Neural-network predictions for materials that may not exist (not simulated directly).

We ran ML-r2SCAN on tetragonal Ti2MoAu (P4/mmm, tetragonal) and found that its plasma energy is 4.56 eV.
When orthorhombic Ac2NiN (Cmcm, orthorhombic) is calculated with ML-r2SCAN, the plasma energy is 3.49 eV.
We ran ML-r2SCAN+rVV10 on TaAsS (Immm) and found that its plasma energy is 3.07 eV.
We ran ML-r2SCAN on MgPd3Al3 (R-3m) and found that its plasma energy is 6.12 eV.
We ran ML-r2SCAN on trigonal Sc2Pd3Fe (P-3m1, trigonal) and found that its plasma energy is 3.70 eV.
When cubic Sr4Au12Zn (Im-3m, cubic) is calculated with ML-r2SCAN, the plasma energy is 4.55 eV.
When ScNi3Si2 (P6/mmm) is calculated with ML-r2SCAN, the plasma energy is 4.66 eV.
When orthorhombic V4SiO2 (Cmcm, orthorhombic) is calculated with ML-r2SCAN, the plasma energy is 2.07 eV.